Surrogate-model predictions for possibly hypothetical materials.

Calculations on the cubic CoAl(100)/cubic SrO(100) interface with ML-r²SCAN+rVV10 with HSE06 band edges (remark: this method failed a lab check) yield an electron injection barrier of 1.30 eV.
With ML-r²SCAN+rVV10 with HSE06 band edges, we obtain for P6/mmm LaCu2(10-10) on P63/mmc BN(0001) (remark: this method failed a lab check) an electron injection barrier of 1.83 eV.
With ML-DFT-r2SCAN, we obtain for the CoGa2Ir3 (101) surface (space group No. 24) a γ_surf of 1.90 J m-2.
Calculations on the CuZn(110)/SnO2(110) interface with ML-r²SCAN+rVV10 with HSE06 band edges yield an electron injection barrier of -0.21 eV.
With ML-DFT-r2SCAN, we obtain for the Ni2Pt3Y (0001) surface (space group No. 191) a WF of 4.50 eV.
Calculations on the junction between PbSnO3 and NaSbO3, coherently strained to (001)-oriented LaAl0.75Ga0.25O3 with an ML model of a dielectric-dependent hybrid with spin–orbit coupling (remark: this method failed a lab check) yield a valence-band offset (PbSnO3 minus NaSbO3) of 1.68 eV.
With ML-DFT-HSE06, we obtain for Zr on Nd's site in NdBiSe3 (space group P21/m) (remark: further charges may be stable; 4f levels left out) a (0/-) defect level above the top of the valence band of 1.65 eV.
With ML-r²SCAN with HSE06 band edges, we obtain for Hf on the Rb site (HfRb) in Li4Rb2S3 (space group No. 12) (remark: further charges may be stable) a (+/0) defect level above the top of the valence band of 3.09 eV.
Calculations on amorphous Co71P24B5 with ML-DFT-r2SCAN (remark: a learned potential made the glass; the modulus is about 15% above a fully relaxed glass's) yield a Young's modulus (Y) of 172 GPa.
Calculations on the (10-11) surface of TmPd2Fe9 (space group R-3m) with ML-DFT-r2SCAN yield a WF of 3.88 eV.
Calculations on As2CdMg2 (space group No. 164) with ML-DFT-r2SCAN yield a static dielectric constant κ of 26.6.
With ML-RPBE, we obtain for the (001) surface of Nb5Si5Se4S (space group P4/n) an O adsorption energy (RPBE) of 1.76 eV.